Estimated by a model fitted to DFT

{"compound": "Pt₃Sn (111) bonded to NiSi (111)", "method": "ML-predicted r²SCAN+rVV10", "remark": "this method has passed no lab check, and failed one on pairs that react", "W_sep [J m-2]": 3.12}